# Estimates from a network trained on simulations for real and hypothetical materials (not first-principles results)

ML-r2SCAN gives CaPd11 [I41/amd, no. 141] (remark: without LO-TO splitting) a top zone-centre optical mode of 241 cm⁻¹.
ML-r2SCAN+D4 gives UHgW2O10 [C2/c, no. 15] an estimated bandgap of 2.4 eV.